Estimates for ideal, clean interfaces

With ML-predicted r²SCAN+rVV10, we obtain for Im-3m V(110) on Pnma SrIn2O4(101) (remark: this method failed a lab check: work of separation) a work of separation of 2.95 J/m².

With ML-predicted r²SCAN+rVV10, we obtain for Pm-3m YPd3(111) on Cmcm CrB(021) a work of separation of 4.33 J/m².

With ML-predicted r²SCAN+rVV10, we obtain for P-3m1 Nd2O2Se(01-11) on Pnma BaBr2(101) a work of separation of 0.55 J/m².

Calculations on NbPd3(001)/Mg(0001) with ML-predicted r²SCAN+rVV10 yield a work of separation of 3.03 J/m².

With ML-predicted r²SCAN+rVV10, we obtain for Zr3AlN(001)/monoclinic MoO2(010) a work of separation of 2.89 J/m².

Calculations on AlB2(10-11)/Cr5B3(101) with ML-predicted r²SCAN+rVV10 yield a work of separation of 4.64 J/m².

Calculations on Pd(110)/YSi(111) with ML-predicted r²SCAN+rVV10 yield a work of separation of 3.89 J/m².

Calculations on hexagonal Co(0001)/NbRh3(100) with ML-predicted r²SCAN+rVV10 yield a work of separation of 4.88 J/m².

Calculations on TaN-terminated Ta2N(−12−11) covered by TiAl(101) with ML-predicted r²SCAN+rVV10 (remark: this method has passed no lab check, and failed one on pairs that react) yield a work of separation of 3.89 J/m².

With ML-predicted r²SCAN+rVV10, we obtain for Os(0001)/CaZn2P2(0001) (remark: this method failed a lab check: work of separation) a work of separation of 2.2 J/m².

With ML-predicted r²SCAN+rVV10, we obtain for Cmc21 Rb2Se3(010) on Fm-3m CaO(100) a work of separation of 0.41 J/m².

Calculations on Bi(01-15)/PdHg(110) with ML-predicted r²SCAN+rVV10 yield a work of separation of 1.1 J/m².